Surrogate-model predictions

| Formula | Space group | Case | Functional | Remark | Result |
|---|---|---|---|---|---|
| alpha-quartz SiO2 | P3221 | Zr on Si's site next to interstitial Cr | surrogate HSE06 | - | binding energy for all-neutral constituents 0.64 eV |
| zinc-blende BAs | - | Ga on B's site next to interstitial H | ML-HSE06 | - | binding energy (positive if they attract) (Ga_B(0) + H_i(0) → Ga_B–H_i(0)) 0.06 eV |
| diamond | - | I on C's site next to interstitial Cl | ML-HSE06 | shallow levels aren't counted | +3/+2 ionization level above the VBM 0.31 eV |
| wurtzite AlN | - | substitutional S on the N site and the Sn_Al substitutional defect on neighbouring sites | surrogate HSE06 | - | energy gain upon S_N(+1) + Sn_Al(-1) → S_N–Sn_Al(0) 1.12 eV |
| 4H-SiC | - | single Lu atom replacing C paired with Sc on the Si sublattice at nearest-neighbour distance | surrogate HSE06 | - | binding energy of the neutral pair 2.39 eV |
| ZrO2 | - | Sc on interstitial sites carrying total charge +3, tetragonal | ML-r2SCAN | - | long-range migration barrier 2.4 eV |
| β-Si3N4 | P63/m | single Cd atom replacing Si next to substitutional Be on the Si site | ML-predicted HSE06 | shallow levels aren't counted | +1/0 ionization level above the VBM 0.02 eV |
| bulk 2H-MoS2 | - | Se-on-S substitution next to one P atom in place of a host S atom | surrogate HSE06 | - | pair binding energy for a Fermi level at the valence band's top -0.04 eV |
| silicon | - | In replacing a Si atom paired with Ti on the Si site | ML-estimated HSE06 | shallow levels aren't counted | ε(+1/0) above the valence band maximum 0.1 eV |
| zinc-blende SiGe | - | Sb_Si-F_i pair, an ordered alloy | estimated HSE06 | - | binding energy (positive if they attract) (Sb_Si(+1) + F_i(-1) → Sb_Si–F_i(0)) 0.41 eV |
| monoclinic HfO2 | P21/c | Li on Hf's site next to S on O's site | ML-estimated HSE06 | shallow levels aren't counted | thermodynamic charge transition level (+1/-1) from the valence band 2.61 eV |
| ZnS | - | +3 state of Br(S) diffusing via V(S), zinc-blende | estimated r2SCAN | - | long-range migration barrier 1.65 eV |
| GaSb | - | Nb_Ga with a neighbouring V_Ga in the 0 charge state, zinc-blende | estimated HSE06 | - | hopping barrier for long-range diffusion 1.85 eV |
| InGaZnO4 | P2/m | N_i interstitial beside Si substituting for Zn, an ordered alloy | ML-predicted HSE06 | - | complex binding energy, Si_Zn(+2) + N_i(0) → Si_Zn–N_i(+2) 0.26 eV |
| Al2O3 | - | Mo_int carrying total charge +4, corundum | ML-r2SCAN | - | migration enthalpy 4.02 eV |
| YF3 | Pnma | N migration by the vacancy mechanism, orthorhombic, on F's site, paired with a vacancy of F, charge +1 | ML-estimated r2SCAN | - | long-range migration barrier 0.79 eV |